Rough figures, taken from calculations and perturbed at random

crystal & system & theory & remark & E(-1/-2) − E_VBM [eV] \\
\hline
monoclinic HfO2 & nearest-neighbor pair of a Zr atom occupying a Hf site and Si on the Hf site & approximate HSE06 & some electrons of Si_Hf–Zr_Hf(-2) may be the host's own & 4.63 \\